# Values estimated by a neural network (not calculations)

Sr2Zn3GaPt2Au2 [P-3m1], neutral Au vacancy, Au-rich; ML-r2SCAN meta-GGA; defect formation energy: 1.12 eV
CaAlO(BO3) [Pnma]; ML-r2SCAN meta-GGA; m<sub>h</sub>: 3.4 m_e
monoclinic C<sub>14</sub>H<sub>15</sub>BrO [P2<sub>1</sub>], (1 0 -1) surface plane; ML-r2SCAN meta-GGA; ionisation energy: 5.35 eV
hexagonal In<sub>5</sub>Sb<sub>3</sub>Tm [P6<sub>3</sub>/mcm], (0001) surface plane; ML-r2SCAN meta-GGA; specific surface energy: 0.31 J m⁻²
YZn3 on GaN(0001); ML-r2SCAN with HSE06 band edges (remark: this method failed a lab check); n-type SBH: 0.93 eV
triclinic AuPS<sub>4</sub> [P-1], Ho<sub>Au</sub>; ML-DD-RSH-CAM (remark: further charges may be stable; 4f levels left out); (+/0) thermodynamic transition level above the valence band edge: 0.38 eV
monoclinic Ba<sub>2</sub>Sr<sub>2</sub>CaTi<sub>5</sub>S<sub>15</sub> [Pm]; ML-r2SCAN meta-GGA; m<sub>h</sub>: 0.84 m_e
Se-As-Ge glass (30 at.% As and 3 at.% Ge, balance Se); ML-r2SCAN with HSE06's shift (remark: a learned potential made the glass; this method failed a lab check); estimated optical band gap (Tauc): 1.60 eV